# Neural-network predictions for real and hypothetical materials

Within ML-r2SCAN+rVV10 with HSE06 band edges, 1L BiOI contacted by Cr (110) (remark: this method failed a lab check) is found to have a φBn of -0.63 eV.
Within ML-r2SCAN+rVV10 with HSE06 band edges, 1L phosphorene contacted by Mo (111) (remark: this method failed a lab check) is found to have a φBn of 0.85 eV.